Estimated by a model fitted to DFT

α-GaN, C-for-Ga substitution neighboring a Ta-for-Ga substitution (C_Ga–Ta_Ga)
functional: ML-HSE06
binding energy (positive if they attract) (C_Ga(+1) + Ta_Ga(+2) → C_Ga–Ta_Ga(+3)): -0.1 eV

β-Ga2O3 [C2/m], B on Ga's site next to Mo on Ga's site
functional: ML-HSE06
binding energy (positive if they attract) (B_Ga(0) + Mo_Ga(+1) → B_Ga–Mo_Ga(+1)): 0.22 eV

diamond cubic Si [Fd-3m, #227], substitutional Be dopant neighboring an interstitial N atom (Be_Si–N_i)
functional: ML-predicted HSE06
binding energy (positive if they attract) (Be_Si(-2) + N_i(+1) → Be_Si–N_i(-1)): 1.74 eV

3C-SiC [F-43m, #216], B-for-Si substitution neighboring a Be-for-Si substitution (B_Si–Be_Si)
functional: ML-predicted HSE06
binding energy (positive if they attract) (between neutral defects): 0.63 eV

monoclinic HfO2 [P2_1/c, #14], Lu-for-Hf substitution neighboring a Hf vacancy defect (Lu_Hf–Vac_Hf)
functional: estimated HSE06
binding energy (positive if they attract) (Lu_Hf(-1) + v_Hf(-4) → Lu_Hf–v_Hf(-5)): -0.67 eV

θ-Al2O3, P-for-Al substitution neighboring a P-for-Al substitution (P_Al–P_Al)
functional: surrogate HSE06
binding energy (positive if they attract) (Fermi level at the conduction band's bottom): 0.1 eV

zinc-blende SiGe, Au-for-Si substitution neighboring a Zr-for-Ge substitution (Au_Si–Zr_Ge), an ordered alloy
functional: ML-predicted HSE06
binding energy (positive if they attract) (between neutral defects): 0.56 eV

cubic Y2O3, Sr-for-Y substitution neighboring a Zn-for-Y substitution (Sr_Y–Zn_Y)
functional: surrogate HSE06
binding energy (positive if they attract) (Sr_Y(-1) + Zn_Y(-1) → Sr_Y–Zn_Y(-2)): 0.02 eV

h-BN, K-for-B substitution neighboring a B vacancy defect (K_B–Vac_B)
functional: ML-estimated HSE06
binding energy (positive if they attract) (K_B(-2) + v_B(-1) → K_B–v_B(-3)): 1.51 eV

wurtzite AlN, Fe-for-Al substitution neighboring an Y-for-Al substitution (Fe_Al–Y_Al)
functional: ML-HSE06
binding energy (positive if they attract) (Fermi level at the conduction band's bottom): 0.17 eV

monoclinic HfZrO4 [Pc, #7], interstitial Cu atom neighboring the Hf self-interstitial (Cu_i–Hf_i), an ordered alloy
functional: estimated HSE06
binding energy (positive if they attract) (Cu_i(-1) + Hf_i(0) → Cu_i–Hf_i(-1)): 1.02 eV

bixbyite In2O3 [Ia-3], Cu on In's site next to Mg on In's site
functional: ML-HSE06
binding energy (positive if they attract) (Cu_In(+1) + Mg_In(0) → Cu_In–Mg_In(+1)): 0.94 eV

cubic BAs [F-43m, #216], F-for-As substitution neighboring a Sb-for-B substitution (F_As–Sb_B)
functional: ML-HSE06
binding energy (positive if they attract) (between neutral defects): 3.4 eV

zinc-blende CdTe [F-43m], Cl on Te's site next to Y on Cd's site
functional: ML-predicted HSE06
binding energy (positive if they attract) (Fermi level at mid-gap): -0.14 eV

InGaZnO4 [P2/m], Ba on In's site next to K on Zn's site, an ordered alloy
functional: ML-HSE06
binding energy (positive if they attract) (Ba_In(-1) + K_Zn(-1) → Ba_In–K_Zn(-2)): -0.12 eV

zircon-type HfSiO4, Ta-for-Hf substitution neighboring an interstitial vanadium atom
functional: ML-HSE06
binding energy (positive if they attract) (Fermi level at the valence band's top): -1.05 eV